Estimates from a network trained on simulations for possibly hypothetical materials.

ML-DFT (r2SCAN) run on SnAgGeO5 (001) (C2/c) finished: ionization potential = 6.91 eV
ML-r2SCAN+rVV10 run on Cu11Si89 glass (at.%, mass density 2.383 g cm⁻³) (remark: a learned potential made the glass) finished: Young's modulus = 117 GPa
ML-r2SCAN+rVV10 run on film of TiN (001) on spinel-type MgGa2O4 (001) (remark: this method failed a lab check) finished: work of separation = 1.25 J/m²
ML-DFT (r2SCAN) run on Ni3Cu3Li4Te2O16 (01-12) (R32) finished: surface energy = 0.96 J/m2
ML-DFT (r2SCAN) run on Li4NaH5 (R-3m) finished: electron effective mass = 0.51 m_e
ML-DFT (r2SCAN) run on W10Mn3C13 (R-3m) finished: shear modulus = 230 GPa
ML-r2SCAN+rVV10 run on bilayer HgTiO3 (remark: this method failed a lab check) finished: work of separation = 0.464 J/m²
ML-DFT (r2SCAN) run on elemental rhodium (Rh), dilute limit of Y doping finished: heat of solution from its element = -1.12 eV
ML-DFT (r2SCAN) run on Al10Sr3SiO20 (C2/m) finished: electron effective mass = 0.45 m_e
an ML model of a learned potential run on Ge42Si5Te40Se13 glass (at.%) finished: density = 5.02 g/cm³
ML-DFT (r2SCAN) run on manganese gallium oxide (MnGa2O4) (Imma) finished: electron effective mass = 0.275 m_e
ML-DFT (r2SCAN) run on Sc3Y2Cl6F9 (110) (Pm-3m), from the bulk band edges finished: ionization potential = 8.76 eV
ML-r2SCAN+rVV10 run on P6/mmm ScB2(0001) on P-3m1 Hf2N2S(0001) (remark: this method failed a lab check) finished: work of separation = 2.93 J/m²
ML-DFT (r2SCAN) run on KF (P63/mmc) finished: hole mass = 5.9 m_e
ML-r2SCAN, quasi-harmonic to first order run on MnGeTeO6 (P-1) finished: mean linear thermal expansion at 300 K by r2SCAN = 6.9 10⁻⁶/K
ML-r2SCAN+rVV10 with HSE06 band edges run on Zr (0001)/monolayer InSe junction (remark: this method failed a lab check) finished: electron barrier = 0.98 eV
ML-r2SCAN+rVV10 run on NiSi (111) on top of Nb (110) (remark: this method failed a lab check) finished: work of separation = 4.36 J/m²
ML-HSE06+SOC run on AlGaN (Al fraction 0.1875)–In0.25Al0.6875Ga0.0625N heterointerface (substrate: AlN(0001)) (remark: this method failed a lab check) finished: electron barrier from the first layer into the second = -0.30 eV
ML-DFT (r2SCAN) run on ZrAl3ZnN5 (P6_3mc), T = 300 K finished: isotopically pure lattice thermal conductivity = 28.7 W/(m K)
ML-r2SCAN+rVV10 run on Pt2Si (100) on top of Ge (110), fit 4 (remark: this method failed a lab check) finished: work of separation = 2.37 J/m²
ML-r2SCAN+rVV10 run on Pbcm TlF(100) on R-3m B(10-11), fit 4 (remark: this method failed a lab check) finished: work of separation = 1.08 J/m²
ML-r2SCAN+rVV10 run on amorphous Ge17Se65Te18 (remark: a learned potential made the glass) finished: density = 4.52 g/cm³
ML-r2SCAN+rVV10 run on P63mc CdBr2(0001) [4H polytype] on Fm-3m TiN(100) (remark: this method failed a lab check) finished: work of separation = 0.46 J/m²
ML-r2SCAN+rVV10 run on AgAlO2 (10-10) on top of CdTe (110) (remark: this method failed a lab check) finished: work of separation = 0.42 J/m²
ML-r2SCAN with HSE06's shift run on (Al2O3)0.71(Ta2O5)0.29 glass (remark: a learned potential made the glass; this method failed a lab check) finished: predicted Tauc gap = 5.00 eV
ML-r2SCAN with HSE06 band edges run on ScCuBaS3 (Cmcm), Mg-for-Sc substitution (Mg_Sc) (remark: further charges may be stable) finished: transition level above valence band (0/-1) = 0.04 eV
an ML model of a dielectric-dependent hybrid+SOC run on β-Al0.75In0.25GaO3–β-AlGaO3 heterointerface (substrate: β-AlIn0.25Ga0.75O3(001)) (remark: this method failed a lab check) finished: hole barrier from the first layer into the second = 0.09 eV
ML-r2SCAN+rVV10 run on Zn (10-10)/monolayer WSe2 junction finished: unrelaxed work of separation = 0.40 J/m²
ML-r2SCAN+rVV10 run on P63mc CdS(11-20) on Pnnm CuSe2(010) (remark: this method failed a lab check) finished: work of separation = 0.40 J/m²
ML-DFT (r2SCAN) run on Ca27Te35S38 glass (at.%) (remark: a learned potential made the glass) finished: static dielectric constant = 20.2
ML-DFT (r2SCAN) run on glassy Fe37Co19Zr19B25 (at.%) (remark: a learned potential made the glass; the modulus is about 15% above a fully relaxed glass's) finished: Young's modulus = 157 GPa
ML-DFT (r2SCAN) run on ZrCr2O8 (Pmn2_1) finished: electron effective mass = 1.99 m_e